Neural-network predictions.

CaHfMg₁₄ (#166)
functional: ML-r²SCAN
formation energy: 0.05 eV per atom

CoCs₃H₆ (#225)
functional: ML-r²SCAN
formation energy: -0.26 eV per atom

AlGdLa₆NaO₁₈Sr₄Y (#1)
functional: ML-r2SCAN0
formation energy: -3.41 eV per atom

AsFeNiY₂ (#123)
functional: ML-r²SCAN
formation energy: -0.62 eV per atom